Machine-learning estimates for possibly hypothetical materials (not simulated directly).

ML-DFT (r2SCAN) run on HfAl₂Pd₃Ru₁₂ intermetallic (F4̄3m, #216) finished: shear modulus = 94 GPa
ML-r2SCAN+rVV10 run on film of iridium (001) on Al-terminated titanium aluminum carbide 312 (0001) (remark: this method failed a lab check) finished: work of separation = 5.4 J/m²
ML-DFT (r2SCAN) run on amorphous In₁₇.₂W₁₁.₆Ga₄.₃O₆₆.₉ (remark: a learned potential made the glass) finished: static dielectric constant = 14
ML-r2SCAN+rVV10 with HSE06 band edges run on Pm-3m ZrRu(100) on P42/mnm GeO2(100) (remark: this method failed a lab check) finished: electron barrier = -0.2 eV
ML-r2SCAN with HSE06 band edges run on SrCuSbOSe₂ (P2₁/m, #11), Li-for-Sr substitution (LiSr) (remark: further charges may be stable) finished: transition level above valence band (0/-1) = 0.0 eV
ML-DFT (r2SCAN) run on La2Cd6P3N3 (C2) finished: static dielectric constant = 32
ML-DFT (r2SCAN) run on NaAsS₂ (P3̄1c, #163), one sodium and one arsenic atom with their lattice sites swapped, charge: 0 finished: energy to exchange two nearby atoms = 1.2 eV
ML-DFT (r2SCAN) run on Rb₃KTe₂ (rubidium potassium telluride) (Ibam, #72), (130) surface finished: ionization potential = 3.3 eV
ML-r2SCAN+rVV10 run on AgSbS (Pnma) finished: hole mass = 0.4 m_e
ML-r2SCAN and HSE06 run on potassium tritelluride (K₂Te₃) (Pnma, #62) finished: static dielectric constant = 12
ML-DFT (r2SCAN) run on Sr₂SeO₅ (I4mm, #107) finished: hole mass = 2.8 m_e
ML-DFT (r2SCAN) run on amorphous Ti₂₂.₁Al₉.₇Ta₂.₈O₆₅.₅ (remark: a learned potential made the glass) finished: formation energy = -2.9 eV/atom
ML-hybrid DFT (HSE06) run on K₉Li₂BeNi₃H₁₉ (Cmcm, #63) finished: electronic permittivity = 3.0
ML-DFT (r2SCAN) run on hafnium germanate (HfGeO₄) (P2₁/c, #14) finished: electronic permittivity = 4.2
ML-DFT (r2SCAN) run on amorphous SiO₂/HfO₂ interface modified by an oxide layer of 75 at.% Pm and 25 at.% Ca on a cation basis (remark: a learned potential made the glass; this method failed a lab check; the HfO2 is largely crystalline) finished: threshold shift = -0.67 V
ML-DFT (r2SCAN) run on amorphous Si–Ti–Mg–O–N (31.3 at.% Si, 2.5 at.% Ti, 2.2 at.% Mg, 52.5 at.% O and 11.5 at.% N) (remark: a learned potential made the glass) finished: formation energy = -2.5 eV/atom
ML-r2SCAN on a learned potential's paths run on SiTi₇N₈ (Fm3̄m, #225), N vacancy (V_N) diffusion, path: the easiest finished: migration barrier = 2.9 eV
ML-r2SCAN+rVV10 run on Tl3GeTe3 (R-3) finished: formation energy = -0.2 eV per atom
ML-DFT (r2SCAN) run on Sr₃Ca₂Pt₂ intermetallic (C2/c, #15) finished: shear modulus = 15 GPa
ML-DFT (r2SCAN) run on germania (GeO₂) (I4̄m2, #119), (105) surface, from the bulk band edges finished: ionization potential = 9.9 eV
ML-HSE06 with spin–orbit coupling run on GaAs₀.₈₇₅Sb₀.₁₂₅–Al₀.₆₈₇₅Ga₀.₃₁₂₅Sb heterointerface on GaSb(001) (remark: this method failed a lab check) finished: electron barrier from the first layer into the second = 1.2 eV
ML-DFT (r2SCAN) run on Ba3Ga6IrPt5Au3 (P4/nmm) finished: shear modulus = 24 GPa
ML-DFT (r2SCAN) run on Y5Ir2Sn4 (P-3m1), (0001) surface finished: adsorption energy of O by r2SCAN = -2.0 eV
ML-DFT (r2SCAN) run on Ca2Zr8N9 (R-3m), (01-12) surface finished: surface energy = 1.5 J/m²